* tetragonal AuRh₆Ni₄Cu₁₀Hf₅ in P4/mmm, No. 123: ML-r²SCAN elastic constant (C13) 168 GPa
* Sr2CaCu12Si6 in I4/mcm: ML-r²SCAN elastic constant (C13) 65 GPa